Learned estimates of DFT results for known or invented materials (not simulated directly):

an ML model of a learned potential run on non-crystalline Y2O3-SiO2-Al2O3 (molar ratio 43.4:45:11.6) finished: density = 4.16 g/cm³
an ML model of a learned potential run on non-crystalline Si0.91La0.09O1.42N0.36 finished: density = 2.82 g/cm³
an ML model of a learned potential run on amorphous Si87Mg13 oxynitride with 32% N finished: density = 2.60 g/cm³
an ML model of a learned potential run on amorphous Si53Pd37Y10 oxynitride with 40% N finished: density = 3.80 g/cm³
an ML model of a learned potential run on amorphous Si83Sc12Ti5 oxide finished: density = 2.30 g/cm³
an ML model of a learned potential run on non-crystalline S38Ge29As24Se9 finished: density = 3.60 g/cm³
an ML model of a learned potential run on non-crystalline Te64S24Si12 finished: density = 4.58 g/cm³
an ML model of a learned potential run on non-crystalline Y2O3-MgO-TiO2-SiO2 (molar ratio 22:41.5:26.8:9.8) finished: density = 4.21 g/cm³
an ML model of a learned potential run on non-crystalline SiO2-Ta2O5-Y2O3 (molar ratio 77.3:14.7:8) finished: density = 3.80 g/cm³
an ML model of a learned potential run on non-crystalline Se56Ge23Si21 finished: density = 3.78 g/cm³
an ML model of a learned potential run on amorphous Si64Ti36 oxynitride with 11% N finished: density = 2.80 g/cm³
an ML model of a learned potential run on non-crystalline Se64S23Ge7Ga6 finished: density = 3.66 g/cm³
an ML model of a learned potential run on non-crystalline Ge0.42Mg0.32Ta0.14Y0.12O1.11N0.39 finished: density = 4.77 g/cm³
an ML model of a learned potential run on non-crystalline La0.75Si0.25O0.81N0.54 finished: density = 5.58 g/cm³
an ML model of a learned potential run on non-crystalline Si0.83Ta0.17O1.27N0.54 finished: density = 3.51 g/cm³
an ML model of a learned potential run on non-crystalline Te54Ge27Ga19 finished: density = 5.22 g/cm³
an ML model of a learned potential run on non-crystalline Se55Ge23Te22 finished: density = 4.36 g/cm³
an ML model of a learned potential run on amorphous As49Al40Mg11 oxide finished: density = 3.32 g/cm³
an ML model of a learned potential run on non-crystalline SiO2-Al2O3-TiO2-SrO (molar ratio 53.3:21.2:13.3:12.1) finished: density = 2.73 g/cm³
an ML model of a learned potential run on non-crystalline S62As25Sb9Si4 finished: density = 3.00 g/cm³
an ML model of a learned potential run on non-crystalline Se58Ge32As10 finished: density = 4.27 g/cm³
an ML model of a learned potential run on non-crystalline Si0.74Mg0.26O1.56N0.12 finished: density = 2.45 g/cm³
an ML model of a learned potential run on non-crystalline S50Ga26Si24 finished: density = 2.77 g/cm³
an ML model of a learned potential run on non-crystalline Sc2O3-doped GeO2 (3.6 mol% Sc2O3) finished: density = 3.18 g/cm³
an ML model of a learned potential run on amorphous As47Al26Sc15Ti12 oxide finished: density = 3.52 g/cm³
an ML model of a learned potential run on non-crystalline SiO2-Ta2O5-Y2O3 (molar ratio 70.1:26.6:3.2) finished: density = 4.32 g/cm³
an ML model of a learned potential run on amorphous As28Si6Ge2Se64 finished: density = 3.98 g/cm³
an ML model of a learned potential run on non-crystalline Te39Ge22S22Sb17 finished: density = 4.92 g/cm³
an ML model of a learned potential run on non-crystalline La0.57Si0.43O1.4N0.21 finished: density = 4.99 g/cm³
an ML model of a learned potential run on non-crystalline S68Ga23Te9 finished: density = 3.13 g/cm³
an ML model of a learned potential run on non-crystalline Te65As18Si17 finished: density = 4.85 g/cm³
an ML model of a learned potential run on non-crystalline Al2O3-GeO2 (molar ratio 43.9:56.1) finished: density = 3.30 g/cm³